Surrogate-model predictions:

formula & method & remark & hole barrier from the first layer into the second [eV] \\
\hline
In0.125Ga0.875As/Ge heterostructure on Si0.5Ge0.5(001) & ML-HSE06+SOC & this method failed a lab check & -0.50 \\
Zn0.3125Cd0.6875Se/Ge on Ge(001) & ML-HSE06+SOC & this method failed a lab check & -1.21 \\
Al0.5Ga0.5N/Mg0.1875Zn0.8125O on ZnO(0001) & ML-HSE06+SOC & this method failed a lab check & -0.11 \\
In0.5Ga0.5As/In0.5625Al0.4375As0.6875Sb0.3125 heterostructure on InP(001) & ML-HSE06+SOC & this method failed a lab check & -0.23 \\
GaAs/Si0.9375Sn0.0625 on In0.3625Ga0.6375As(110) & ML-HSE06+SOC & this method failed a lab check & -0.05 \\
AlAs0.375Sb0.625/GaAs0.125Sb0.875 heterostructure on InAs(001) & ML-HSE06+SOC & this method failed a lab check & -0.54 \\
AlAs0.5Sb0.5/In0.3125Al0.6875As0.875Sb0.125 heterostructure on Zn0.5Cd0.5Se(001) & ML-HSE06+SOC & this method failed a lab check & 0.17 \\
In0.8125Al0.1875As0.5625P0.4375/In0.8125Ga0.1875As0.625P0.375 heterostructure on InP(001) & ML-HSE06+SOC & this method failed a lab check & -0.14 \\
In0.5Al0.5As/In0.1875Al0.75Ga0.0625As0.625Sb0.375 heterostructure on In0.5Al0.5As(001) & ML-HSE06+SOC & this method failed a lab check & -0.34 \\
Al0.6875Ga0.3125As/Zn0.375Cd0.625S0.9375Se0.0625 heterostructure on In0.125Ga0.875As(001) & ML-HSE06+SOC & this method failed a lab check & 1.14 \\
In0.5Al0.1875Ga0.3125As/Hg0.6875Zn0.3125S0.375Te0.625 heterostructure on InP(001) & ML-HSE06+SOC & this method failed a lab check & -0.30 \\
Ge/Al0.125Ga0.875As heterostructure on Ge(001) & ML-HSE06+SOC & this method failed a lab check & 0.62 \\
GaN/Mg0.25Cd0.25Zn0.5O heterostructure on In0.375Al0.625N(0001) & ML-HSE06+SOC & this method failed a lab check & 0.20 \\
Hg0.125Mg0.875Se0.25Te0.75/Cd0.5625Mg0.4375Te on CdTe(110) & ML-HSE06+SOC & this method failed a lab check & -0.26 \\
In0.8125Ga0.1875As0.375P0.625/In0.5Ga0.5As heterostructure on Al0.8125Ga0.1875As(110) & ML-HSE06+SOC & this method failed a lab check & -0.25 \\
InAs0.1875P0.8125/In0.5Ga0.5P on InAs0.625P0.375(001) & ML-HSE06+SOC & this method failed a lab check & -0.15 \\
In0.6875Al0.3125As/In0.625Ga0.375As heterostructure on Hg0.375Cd0.625S(001) & ML-HSE06+SOC & this method failed a lab check & -0.15 \\
Al0.5625Ga0.4375As0.875Sb0.125/In0.1875Al0.8125As0.125P0.875 heterostructure on GaAs0.5P0.5(110) & ML-HSE06+SOC & this method failed a lab check & 0.95 \\
In0.6875Al0.3125As/Al0.25Ga0.75As0.3125Sb0.6875 heterostructure on GaAs(001) & ML-HSE06+SOC & this method failed a lab check & -0.68 \\
InP/Hg0.25Mg0.75S heterostructure on GaSb(001) & ML-HSE06+SOC & this method failed a lab check & 1.03 \\
Al0.125Ga0.875As0.5625Sb0.4375/Hg0.25Zn0.1875Mg0.5625S heterostructure on GaAs(001) & ML-HSE06+SOC & this method failed a lab check & 2.16 \\
In0.5625Al0.4375P/In0.0625Ga0.9375As heterostructure on GaAs(001) & ML-HSE06+SOC & this method failed a lab check & -0.72 \\
GaAs0.9375P0.0625/Ge0.875Sn0.125 heterostructure on Ge(110) & ML-HSE06+SOC & this method failed a lab check & -0.89 \\
In0.75Al0.25P/AlP0.5Sb0.5 heterostructure on AlAs0.875Sb0.125(001) & ML-HSE06+SOC & this method failed a lab check & -0.56 \\